Approximate values from a learned model for materials that may not exist (not first-principles results).

[ML-DFT (r2SCAN)] Al1 B1 Ba1 F2 O3 in P-62c: largest energy harvesting figure of merit e31,f²/ε = 0.57 GPa
[ML-DFT (r2SCAN)] Ca2 O1 S1 in Cm: largest energy harvesting figure of merit e31,f²/ε = 3.97 GPa